1. Li4P2O7 (lithium diphosphate) (space group No. 15): ML-r2SCANh total (electronic + ionic) dielectric constant 5.06
2. Sc3Tl2KF12 (space group No. 166): ML-r2SCAN meta-GGA total (electronic + ionic) dielectric constant 12.7